## PdSb/α-Ga₂O₃(0001) stack
ML-r²SCAN results
γ_int: 1.4 J m-2

## VZn3 on In2AsP(110)
ML-r²SCAN results
γ_int: 0.9 J m-2

## Yb/Cd₂SeTe(001) stack
ML-r²SCAN results
γ_int: -3.6 J m-2

## TiTe/Si(100) stack, with interfacial W
ML-r²SCAN results
γ_int: 0.8 J m-2

## Nb₄N₅/InGaAs₂(001) stack
ML-r²SCAN results
γ_int: 1.6 J m-2

## Co2Si on AlN(0001)
ML-r²SCAN results
γ_int: 2.6 J m-2

## ScCu/InAs(100) stack
ML-r²SCAN results
γ_int: -1.0 J m-2

## CaMg₂/CdTe(001) stack
ML-r²SCAN results
γ_int: -1.5 J m-2

## Ti₅Sn₃/diamond(110) stack
ML-r²SCAN results
γ_int: 2.7 J m-2

## Mo5Si3 on AlGaAs2(001)
ML-r²SCAN results
γ_int: 1.6 J m-2

## PdCu on CdZnTe2(001)
ML-r²SCAN results
γ_int: 0.4 J m-2

## PdSn/Ge(110) stack
ML-r²SCAN results
γ_int: 0.7 J m-2